Approximate values: calculated results with some random noise added.

Note on Sc in place of Al, Ga or In at the interface of In0.5Al0.5P on In0.5Ga0.5P(001) (1.55×10¹⁴ per cm²): ΔE (substituting for In in bulk In0.5Al0.5P, relative to the main interface site) with approximate DFT-r2SCAN is 0.1 eV.
Density functional theory with approximate r²SCAN+rVV10 with HSE06 band edges puts the ΔEc (In2Se3-oct relative to GaSe) for monolayer In2Se3-oct stacked on monolayer GaSe at about -1.9 eV.
Approximate DFT-r2SCAN predicts the energy barrier for migration along [1 -1 0] for vacancy-assisted diffusion of substitutional In on Ge sites in germanium(IV) oxide (P42/mnm, rutile, net charge -5) (remark: The guest and the vacancy have formal charges of one sign, so they may repel, and be kept together only by the definition) to be 2.9 eV.
Approximate DFT-HSE06 | a Zn–Mg defect pair (Zn_Ga–Mg_Zn) in indium gallium zinc oxide (P2/m, ordered alloy) | binding energy of the complex (energy released on pairing) for neutral defects | about 0.11 eV
Approximate DFT-r2SCAN puts the GB segregation energy E_seg per defect for a Σ5(210) grain boundary in molybdenum with sulfur replacing the host atom at the small-volume site at -2.68 eV.
Here the ΔEv (PtSe2 relative to Mo0.5W0.5Se2) for monolayer MoxW1−xSe2 (x = 0.5) stacked on monolayer PtSe2 (remark: this method failed a lab check: barrier for holes) is given by approximate r²SCAN+rVV10 with HSE06 band edges as -0.5 eV.
With the approximate DFT-r2SCAN functional, the binding energy of the complex (energy released on pairing) for (C_O-N_O)^{+1} formed from C_O^{+1} + N_O^{0} for a N–C defect pair (N_O–C_O) in alpha-aluminum(III) oxide (R-3c) works out to about 2.95 eV.
Checked the approximate r²SCAN with HSE06 band edges electron injection barrier for a Ti5Ge3/4H-SiC (000-1) Schottky contact (remark: this method failed its lab check) and got about 2.0 eV.
Evaluating the ΔEv (CdI2 relative to WSe2) for monolayer WSe2 stacked on monolayer CdI2 (remark: this method failed a lab check: barrier for holes) with approximate r²SCAN+rVV10 with HSE06 band edges gives about -1.46 eV.
Note on an O–Li defect pair (O_N–Li_Al) in aluminium nitride: binding energy of the complex (energy released on pairing) for (Li_Al-O_N)^{+1} formed from Li_Al^{0} + O_N^{+1} with approximate DFT-HSE06 is about 0.85 eV.
Turning to AlGaAs2 (100) [P-4m2] [zincblende (110)] grown on BaTiO3 (110) [P4mm], the approximate r²SCAN+rVV10 work of separation W_sep amounts to about 1.24 J/m2.
With approximate DFT-HSE06, the binding energy of the complex (energy released on pairing) for neutral defects for a Si–Mg defect pair (Si_Ga–Mg_Ga) in gallium monophosphide is 2.82 eV.
For a H–Na defect pair (H_i–Na_Ca) in cubic calcium difluoride, the approximate DFT-r2SCAN binding energy of the complex (energy released on pairing) for (Na_Ca-H_i)^{0} formed from Na_Ca^{-1} + H_i^{+1} is 0.77 eV.
The GB segregation energy E_seg per defect obtained with approximate r²SCAN (VASP, on a learned potential's structure, cutoff ev: 450, mesh ang: 32, semicore: True) for a Mo Σ13(510) GB with S substituted for Mo at the open site is -1.25 eV.
